La2SnO5 [Pna21], (110) surface, from the bulk band edges; ML-r²SCAN; E_vac − E_VBM: 5.43 eV
Lu2O3 [P-3m1], (10-14) surface, from the bulk band edges; ML-HSE06; E_vac − E_VBM: 6.25 eV